Machine-learning estimates, not calculations

{"compound": "orthorhombic Si2N2O", "system": "first-neighbour pair formed by one S atom in place of a host N atom and In on the Si sublattice", "method": "estimated HSE06", "remark": "shallow levels aren't counted", "ε(+1/0) − E_V [eV]": 0.31}
{"compound": "β-Si3N4", "system": "Ga_N-O_i pair", "method": "ML-predicted HSE06", "remark": "shallow levels aren't counted", "transition level above valence band (+4/+3) [eV]": 0.19}
{"compound": "4H-SiC", "space_group": "P63mc", "system": "complex of N at a Si site and a Be_i interstitial", "method": "estimated HSE06", "remark": "shallow levels aren't counted", "energy of the +2/+1 transition above the valence band top [eV]": 0.76}
{"compound": "alpha-quartz SiO2", "space_group": "P3221", "system": "nearest-neighbor pair of an extra, interstitial C atom and a Ca atom occupying a Si site", "method": "estimated HSE06", "remark": "shallow levels aren't counted", "energy of the 0/-1 transition above the valence band top [eV]": 3.44}
{"compound": "2H-WSe2", "space_group": "P63/mmc", "system": "Ag on W's site next to interstitial vanadium (V, which isn't a vacancy)", "method": "estimated HSE", "remark": "shallow levels aren't counted", "(+1/0) thermodynamic transition level above the valence band edge [eV]": 0.19}
{"compound": "β-Ga2O3", "system": "Fe on the Ga sublattice and a single P atom replacing O side by side", "method": "ML-HSE06", "remark": "shallow levels aren't counted", "ε(+1/0) above the valence band maximum [eV]": 2.49}
{"compound": "c-In2O3", "system": "single N atom replacing O paired with As at a site normally held by In at nearest-neighbour distance", "method": "surrogate HSE06", "remark": "shallow levels aren't counted", "(+6/+5) level measured from the valence band maximum [eV]": 0.28}
{"compound": "cubic Y2O3", "space_group": "Ia-3", "system": "interstitial C in the first coordination shell of the Fe_i defect", "method": "estimated HSE06", "remark": "shallow levels aren't counted", "position of the +3/+2 level above the VBM [eV]": 1.99}
{"compound": "rock-salt MgO", "system": "complex of beryllium at a magnesium site and an extra, interstitial nitrogen atom", "method": "ML-HSE06", "remark": "shallow levels aren't counted", "transition level above valence band (+3/+2) [eV]": 0.65}
{"compound": "hexagonal GeO2", "system": "F_O-Ga_Ge complex", "method": "ML-HSE06", "remark": "shallow levels aren't counted", "energy of the +1/0 transition above the valence band top [eV]": 0.47}
{"compound": "wurtzite BeO", "system": "complex of Ta at a site normally held by Be and Co at an interstitial site at nearest-neighbour separation", "method": "surrogate HSE06", "remark": "shallow levels aren't counted", "ε(-1/-2) above the valence band maximum [eV]": 8.25}
{"compound": "monoclinic ZrO2", "system": "nearest-neighbor pair of a Co atom at an interstitial site and substitutional F on the O sublattice", "method": "surrogate HSE06", "remark": "shallow levels aren't counted", "transition level above valence band (0/-1) [eV]": 5.11}
{"compound": "α-Al2O3", "space_group": "R-3c", "system": "one Cu atom in an interstitial position next to one Ge atom in place of a host Al atom", "method": "ML-estimated HSE06", "remark": "shallow levels aren't counted", "ε(+2/0) − E_V [eV]": 4.87}
{"compound": "zinc-blende InP", "system": "nearest-neighbour configuration of one P atom in place of a host In atom and the Mo-on-In substitution", "method": "surrogate HSE06", "remark": "shallow levels aren't counted", "transition level above valence band (+3/+2) [eV]": 0.48}
{"compound": "polar orthorhombic HfO2", "space_group": "Pca21", "system": "Cd atom occupying a Hf site paired with a Zr_Hf substitution", "method": "surrogate HSE06", "remark": "shallow levels aren't counted", "transition level for +2/+1 relative to the VBM [eV]": 0.32}
{"compound": "wurtzite GaN", "space_group": "P63mc", "system": "nearest-neighbor pair of a K_i interstitial and molybdenum replacing a gallium atom", "method": "ML-HSE06", "remark": "shallow levels aren't counted", "position of the +2/+1 level above the VBM [eV]": 1.96}
{"compound": "In0.5Ga0.5As, with In and Ga in alternate (001) planes (the real alloy is mostly random)", "system": "tin on the indium site beside bromine at an arsenic site", "method": "surrogate HSE06", "remark": "shallow levels aren't counted", "thermodynamic charge transition level (+3/+1) from the valence band [eV]": 0.31}
{"compound": "rutile SnO2", "system": "Li in place of one Sn atom paired with a C interstitial", "method": "surrogate HSE06", "remark": "shallow levels aren't counted", "+3/+2 thermodynamic level (from VBM) [eV]": 0.4}
{"compound": "wurtzite ZnO", "space_group": "P63mc", "system": "S on O's site next to interstitial vanadium (V, which isn't a vacancy)", "method": "estimated hybrid DFT (HSE06)", "remark": "shallow levels aren't counted", "(3+/2+) charge transition level above the VBM [eV]": 1.23}
{"compound": "zinc-blende GaAs", "system": "nearest-neighbor pair of an extra, interstitial Ni atom and a vacant As site", "method": "ML-predicted HSE06", "remark": "shallow levels aren't counted", "transition level above valence band (+1/0) [eV]": 0.69}
{"compound": "HfSiO4", "space_group": "I41/amd", "system": "F_O-Ni_i pair", "method": "ML-estimated HSE06", "remark": "shallow levels aren't counted", "position of the +2/+1 level above the VBM [eV]": 2.8}
{"compound": "HfZrO4", "space_group": "Pc", "system": "interstitial N next to one Si atom in place of a host Hf atom, an ordered alloy", "method": "ML-predicted HSE06", "remark": "shallow levels aren't counted", "ε(+3/+2) − E_V [eV]": 1.76}
{"compound": "C", "space_group": "Fd-3m", "system": "complex of substitutional Cl on the C sublattice and S at a C site", "method": "ML-predicted HSE06", "remark": "shallow levels aren't counted", "+3/+2 level, VBM-referenced [eV]": 0.94}
{"compound": "wurtzite AlN", "space_group": "P63mc", "system": "Nb on Al's site next to Si on Al's site", "method": "ML-estimated HSE06", "remark": "shallow levels aren't counted", "ε(-1/-2) referenced to the valence band edge [eV]": 5.52}